Surrogate-model predictions for possibly hypothetical materials:

Crystal  Symmetry  Theory  Predicted band gap [eV]
Cu2Mo2O7  Cm  ML-DFT-HSE06  1.82
Mn2SnNb3(PO4)6  P1  ML-DFT-HSE06  1.26
Sr3Te2S  R-3m  ML-DFT-HSE06  2.42
Na3Bi2ScSe6  C2/m  ML-DFT-HSE06  2.30
SrPdZnSb2  P4/nmm  ML-DFT-HSE06  0.00
Mg3LaP2N  Immm  ML-DFT-HSE06  1.01
Na2WS3(TeS3)  P2_13  ML-DFT-HSE06  2.68
Y4GeAs2Se  P2/m  ML-DFT-HSE06  0.00
RbKrF3  Cmmm  ML-DFT-HSE06  4.05
InAl(BF4)F2  P1  ML-DFT-HSE06  3.54
KAgZnSe2  Cmme  ML-DFT-HSE06  2.45
La4O4BrCl3  P4mm  ML-DFT-HSE06  5.48
Sr8Si7GeN16  Pna2_1  ML-DFT-HSE06  4.11
B5C3N4  R-3m  ML-DFT-HSE06  1.00
Ba2SrCaGa4Se10  P-1  ML-DFT-HSE06  2.78
CaInSnN3  Pmn2_1  ML-DFT-HSE06  1.66
SrLu2O4  Cmcm  ML-DFT-HSE06  4.65
Ca6Ge8SbO24  C2  ML-DD-r2SCANH with spin-orbit coupling  2.83
KCe2Cl4F3  Cmmm  ML-DFT-HSE06  4.43
MnIn3O6  R-3  ML-GW (G0W0@r2SCAN)  1.29
Sr2(CN2)F2  P-3m1  ML-GW (G0W0@r2SCAN)  6.47
Li8RuO6  R-3  ML-DFT-HSE06  1.98
Si11H9O3  R3c  ML-DFT-HSE06  2.83
KNaZn2P2  F-43m  ML-DFT-HSE06  1.48
FrGa(SO4)2  P21/c  ML-DFT-HSE06  6.75
LiScWMo2S8  Cmc2_1  ML-DFT-HSE06  1.70
Zr2Ga4Ag3P3Pb3O22  P-1  ML-DFT-HSE06  3.94
KYbS2  I2_13  ML-DFT-HSE06  2.29
Au3SiO6  C2/m  ML-DFT-HSE06  0.89
Nb3TeBrCl6  P3m1  ML-G0W0 with spin-orbit coupling  1.75
NaYI4  C2/c  ML-DFT-HSE06  3.78
PbMg7Hg4Cd4S16  I-4  ML-evGW0  1.96